compound; symmetry; case; method; remark; result
(010) As2GaLiNa2 surface; Ibam, #72; -; ML-DFT (r2SCAN); -; ionisation energy 2.8 eV
Ba2Rh2Zn3; C2/m; -; ML-DFT (r2SCAN); -; ħω_p 3.3 eV
PS4Tl3; Pmn2_1, #31; Tl-site Pb (Pb_Tl), Δμ at the growth limit of lowest defect ΔH_f; ML-r²SCAN with HSE06 band edges; further charges may be stable; ΔH_f (E_F = E_VBM + E_g/2) 0.4 eV
CuOZr6; P-1, #2; -; ML-DFT (r2SCAN); -; ħω_p 2.5 eV
CeGa3Mg3Pr2; P-62m, #189; -; ML-DFT (r2SCAN); -; compression modulus 54 GPa
ZrOs/ZnSe(001) stack; -; -; ML-r²SCAN with HSE06 band edges; this method failed a lab check; E_c − E_F at the interface 0.9 eV
Cl6Li2PbSn; F-43m, #216; -; ML-r²SCAN+rVV10; -; effective hole mass 1.9 m_e
(111) AcAlO6SrTi surface; F-43m, #216; -; ML-DFT (r2SCAN); -; ionisation energy 5.0 eV
amorphous Si58Hf42 oxide; -; -; ML-r²SCAN with HSE06's shift; "a learned potential made the glass; this method failed a lab check"; estimated Tauc bandgap E_g 6.1 eV
amorphous Al82Zr18 oxynitride with 16% N; -; -; ML-r²SCAN+rVV10; a learned potential made the glass; ΔE_f -3.0 eV/atom
SrLaBe12C8; R-3m; -; ML-DFT (r2SCAN); -; intrinsic resistivity at 300 K 22 uOhm cm
InAs/Al0.875Ga0.125As0.6875Sb0.3125 heterostructure grown on InP(001); -; -; ML-HSE06 + spin-orbit coupling; this method failed a lab check; band offset VBM(InAs) − VBM(Al0.875Ga0.125As0.6875Sb0.3125) 0.2 eV
O3Te; R-3c, #167; O-site P (P_O); ML-r²SCAN with HSE06 band edges; further charges may be stable; acceptor ionization energy (0/-1) 2.8 eV
(11-26) GeMnO12S3 surface; R3c, #161; -; an ML model of the study of adsorption in HSE06 (starting from r²SCAN's structures); -; E_ads(H) from HSE06 -0.6 eV
(131) Al6Zr5 surface; Cmmm, #65; -; ML-DFT (r2SCAN); -; E_vac − E_F 4.2 eV
non-crystalline Si18.6Mg12.8Sc7.4O61.2; -; -; an ML model of a learned potential; -; density 2.8 g/cm^3
AsC2La6Sn; Fmmm, #69; -; ML-r²SCAN, quasi-harmonic to first order; -; average linear CTE at 300 K (r2SCAN) 9 10⁻⁶/K
cubic BAs(110) covered by hexagonal Nb2GaC(0001); -; -; ML-r²SCAN+rVV10; this method failed a lab check; work of separation W_sep 3.5 J m-2
trigonal Mg3Sb2(01-11) on a monoclinic La2Si2O7(001) substrate; -; -; ML-r²SCAN+rVV10 with HSE06 band edges; -; band offset VBM(Mg3Sb2) − VBM(La2Si2O7) 4.5 eV
CuFeY2; Amm2, #38; -; ML-DFT (r2SCAN); -; compression modulus 63 GPa
amorphous Ge26Si17S36Te21; -; -; ML-r²SCAN+rVV10; a learned potential made the glass; Young's modulus E 21 GPa
InTi3N3; P4/nmm; (101) surface; ML-r²SCAN+rVV10; -; E_vac − E_F 3.6 eV
(101) MgPtZn surface; Pnma, #62; -; ML-DFT (r2SCAN); -; E_vac − E_F 3.9 eV
BaSrIn2Se5; Pbca; (100) surface, from the bulk band edges; ML-hybrid DFT (HSE06); -; ionisation energy 5.6 eV
Cu2S4Zn3; Cm, #8; -; ML-r²SCAN+rVV10; -; r2SCAN-BTE orientationally averaged lattice thermal conductivity at 300 K in the isotopically pure limit 6 W/m·K
Ba(AlF4)2; C2/m; interstitial F; ML-hybrid DFT (HSE06); further charges may be stable; trap level E_t − E_v (+1/0) 1.2 eV
LaAl0.5Lu0.5O3/PbSnO3 on SrTiO3(001); -; -; an ML model of a dielectric-dependent hybrid + spin-orbit coupling; this method failed a lab check; band offset VBM(LaAl0.5Lu0.5O3) − VBM(PbSnO3) -0.3 eV
Cs4Ge3O12Zr2; R-3c, #167; -; ML-DFT (r2SCAN); -; compression modulus 85 GPa
Cu2AlBS4; I-4; -; ML-r²SCAN+rVV10; -; estimated band gap E_g 2.1 eV
AlCa2Rh2; C2/c, #15; -; ML-DFT (r2SCAN); -; estimated band gap E_g 0.0 eV
non-crystalline Zr23.3Al8.8B3.2O64.7; -; -; ML-DFT (r2SCAN); a learned potential made the glass; ε(0) 18
tetragonal Ni3P(110) contact on orthorhombic Sr2Ta2O7(010); -; -; ML-r²SCAN+rVV10 with HSE06 band edges; this method failed a lab check; E_c − E_F at the interface 0.4 eV